# Neural-network predictions for materials that may not exist

Crystal  Space group  Case  Theory  Remark  (0/-1) acceptor level above the valence band [eV]
SnO  Pnma, #62  O vacancy defect  ML-DD-RSH-CAM  further charges may be stable  1.65